ML estimates:

Crystal & Symmetry & Method & Elastic constant (C11) [GPa] \\
\hline
ordered InTe0.2S0.8 & No. 12 & ML-r2SCAN+rVV10 & 78 \\
Mn4SiGeRuO & No. 5 & ML-r2SCAN+rVV10 & 201 \\
LaY3Bi2Se3O6 & No. 156 & ML-r²SCAN & 165 \\
Ca2V12Fe6PbO42 & R-3c & ML-r2SCAN+U & 135 \\
C3H4KN7O & No. 2 & ML-r2SCAN+rVV10 & 41 \\
Co2Fe3Al3 & No. 47 & ML-r²SCAN & 239 \\
cobalt hydroxychloride (Co2(OH)3Cl) & No. 31 & ML-r2SCAN+U & 112 \\
Ca12Zn6Mg & No. 204 & ML-r²SCAN & 41 \\
Cs2La5Cd2InTe11 & No. 82 & ML-r2SCAN+rVV10 & 56 \\
Cu7Zn4Sn & No. 2 & ML-r²SCAN & 199 \\
Ti4Rh & I4/m & ML-r²SCAN & 216 \\
PdFeV4O12 & No. 5 & ML-r2SCAN+U & 84 \\
Y4In3Si & No. 25 & ML-r²SCAN & 106 \\
Y5HfZrNb4V4Fe5 & P4/mmm & ML-r²SCAN & 164 \\
NaNi2CoO4 & No. 5 & ML-r2SCAN+U & 340 \\
Mg3V2Al18 & No. 227 & ML-r²SCAN & 173 \\